# Output of a DFT surrogate for possibly hypothetical materials

* BaAg$_2$SnTe$_2$S$_2$ [P$\bar{1}$], at 300 K: ML-r2SCAN+rVV10 lattice contribution to thermal conductivity in the isotopically pure limit 0.42 W/mK
* Rb$_2$Nb$_6$VCl$_{18}$ [R$\bar{3}$], at 300 K: ML-r2SCAN+U lattice contribution to thermal conductivity in the isotopically pure limit 1.04 W/mK
* Ba$_3$PbSn$_4$O$_{12}$ [R3m], at 300 K: ML-r2SCAN lattice contribution to thermal conductivity in the isotopically pure limit 2.62 W/mK
* TlAgAl$_2$La$_2$O$_8$ [R3], temperature: 300: ML-r2SCAN isotopically pure average lattice thermal conductivity at 300 K (r2SCAN, BTE) 1.50 W/mK
* osmium ditelluride [P6$_3$/mmc]: ML-r2SCAN+rVV10 isotopically pure average lattice thermal conductivity at 300 K (r2SCAN, BTE) 27.4 W/mK
* AgNaSnSe$_3$ [P$\bar{1}$]: ML-r2SCAN+rVV10 isotopically pure average lattice thermal conductivity at 300 K (r2SCAN, BTE) 0.48 W/mK
* MgCa$_2$Sb$_2$ [P$\bar{3}$m1], at 300 K: ML-r2SCAN+rVV10 lattice contribution to thermal conductivity in the isotopically pure limit 1.86 W/mK
* ReP2Cl8O3 [Cm]: ML-r2SCAN isotopically pure average lattice thermal conductivity at 300 K (r2SCAN, BTE) 0.66 W/mK
* Be$_5$SiP$_2$ [I$\bar{4}$m2], temperature: 300: ML-r2SCAN+rVV10 isotopically pure average lattice thermal conductivity at 300 K (r2SCAN, BTE) 19.2 W/mK
* CaSi$_2$W$_2$N$_6$ [R$\bar{3}$m], at 300 K: ML-r2SCAN lattice contribution to thermal conductivity in the isotopically pure limit 86 W/mK
* Zn2Sn2Sb3As [C2], at 300 K: ML-r2SCAN+rVV10 lattice contribution to thermal conductivity in the isotopically pure limit 11.1 W/mK
* TlHg$_3$Cd$_3$GeSb$_3$Se$_{12}$ [R3], temperature: 300: ML-r2SCAN+rVV10 isotopically pure average lattice thermal conductivity at 300 K (r2SCAN, BTE) 0.256 W/mK
* CdSc$_2$S$_4$ thiospinel, at 300 K: ML-r2SCAN lattice contribution to thermal conductivity in the isotopically pure limit 6.9 W/mK
* CuNbS$_2$ [P6$_3$/mmc], at 300 K: ML-r2SCAN lattice contribution to thermal conductivity in the isotopically pure limit 14.0 W/mK
* La$_3$In$_3$As$_2$Se$_{13}$ [C2], at 300 K: ML-r2SCAN lattice contribution to thermal conductivity in the isotopically pure limit 0.56 W/mK
* LiFeSO4 [I-42m], at 300 K: ML-r2SCAN+U lattice contribution to thermal conductivity in the isotopically pure limit 3.9 W/mK
* BaGeOTe$_2$ [P2$_1$2$_1$2$_1$], at 300 K: ML-r2SCAN lattice contribution to thermal conductivity in the isotopically pure limit 0.75 W/mK
* KNa3MoO5 [P4/nmm], at 300 K: ML-r2SCAN lattice contribution to thermal conductivity in the isotopically pure limit 1.89 W/mK
* MgZnSi$_2$As$_4$ [C2/c], at 300 K: ML-r2SCAN+rVV10 lattice contribution to thermal conductivity in the isotopically pure limit 10.4 W/mK
* AgAuO$_4$ [I4$_1$/a], at 300 K: ML-r2SCAN lattice contribution to thermal conductivity in the isotopically pure limit 5.8 W/mK
* Mg$_2$ZnSi$_6$Te$_6$ [Cc]: ML-r2SCAN+rVV10 isotopically pure average lattice thermal conductivity at 300 K (r2SCAN, BTE) 2.96 W/mK
* PrLa3S6 [P21/m]: ML-r2SCAN+rVV10 isotopically pure average lattice thermal conductivity at 300 K (r2SCAN, BTE) 2.98 W/mK
* Hf$_2$AlIn$_4$NO$_{14}$ [Pm]: ML-r2SCAN isotopically pure average lattice thermal conductivity at 300 K (r2SCAN, BTE) 3.4 W/mK
* Sr$_3$YHgS$_6$ [Cm], at 300 K: ML-r2SCAN lattice contribution to thermal conductivity in the isotopically pure limit 1.17 W/mK
* CaY4S7 [Cm], at 300 K: ML-r2SCAN lattice contribution to thermal conductivity in the isotopically pure limit 1.59 W/mK
* iron(II) titanate [R$\bar{3}$], at 300 K: ML-r2SCAN+U lattice contribution to thermal conductivity in the isotopically pure limit 8.3 W/mK
* BaSrYWO$_6$ [P2], at 300 K: ML-r2SCAN+U lattice contribution to thermal conductivity in the isotopically pure limit 2.39 W/mK
* ZnSnAsP [P-1], at 300 K: ML-r2SCAN+rVV10 lattice contribution to thermal conductivity in the isotopically pure limit 20.3 W/mK
* Mg14BeAl6Cd7O31 [I41/a], at 300 K: ML-r2SCAN lattice contribution to thermal conductivity in the isotopically pure limit 7.6 W/mK
* SrNH [Pnma], temperature: 300: ML-r2SCAN isotopically pure average lattice thermal conductivity at 300 K (r2SCAN, BTE) 3.23 W/mK
* SrSc2O4 [Fd-3m], at 300 K: ML-r2SCAN+U lattice contribution to thermal conductivity in the isotopically pure limit 7.6 W/mK
* GaSiHS [Pnma], at 300 K: ML-r2SCAN lattice contribution to thermal conductivity in the isotopically pure limit 12.5 W/mK